A fitted model's guesses for materials that may not exist (not first-principles results).

compound  symmetry  case  functional  remark  (0/-) defect level above the top of the valence band [eV]
AlBeGeN3  P-1  V_N center  ML-HSE06  further charges may be stable  4.05
Ag2Zn3F8  C2/m  S on F's site  ML-DD-RSH-CAM  further charges may be stable  3.87